| crystal | space group | functional | remark | predicted band gap [eV] |
|---|---|---|---|---|
| Ca6Bi2AsP | #14 | ML-G0W0 with spin-orbit coupling | - | 1.5 |
| Si3Ni3Ir2Pd | #189 | ML-HSE | - | 0.0 |
| Ca8Cd3CoSi8O28 | #5 | ML-HSE | - | 4.3 |
| COF2 | P2/m | ML-HSE | - | 9.1 |
| ThCo2Si2 | I4/mmm | ML-HSE | - | 0.0 |
| MnNiNb4O12 | P21 | ML-HSE | - | 3.3 |
| K2Nd3Ta2MnO14 | #1 | ML-HSE | 4f levels left out | 1.9 |
| K2CeSe3 | #12 | ML-HSE | - | 2.0 |
| Ba2HgTeO6 | #12 | ML-PBE0 | - | 3.0 |
| BaLaS2 | #194 | ML-HSE | - | 0.0 |
| Ge14H8Cl2S2 | #15 | ML-HSE | - | 1.7 |
| Li4Sr24Zn8Hf3O40 | P1 | ML-HSE | - | 4.1 |
| Y2MgGeC | P-1 | ML-HSE | - | 0.0 |
| Ag2InBS4 | #82 | ML-G0W0 with spin-orbit coupling | - | 2.2 |
| cobalt tantalate | #147 | ML-HSE | - | 4.1 |
| Ge4Te3S | R-3m | ML-HSE | - | 0.4 |
| In3Nb4O7F | #186 | ML-HSE | - | 0.0 |
| Er2FeIr3 | P63/mmc | ML-HSE | 4f levels left out | 0.0 |
| SrMg2S3 | P212121 | ML-HSE | - | 3.9 |
| C14H14IN3O2 | #2 | ML-GW (G₀W₀@r2SCAN) | - | 4.5 |
| Zn7Al2Sb2S4Cl6 | Ima2 | ML-HSE | - | 2.6 |
| HgZnSeTe | #156 | ML-HSE | - | 0.5 |
| Rb2ZnBr2Cl2 | #9 | ML-HSE | - | 5.3 |
| Mg2Ti2SF14 | P-1 | ML-HSE | - | 3.5 |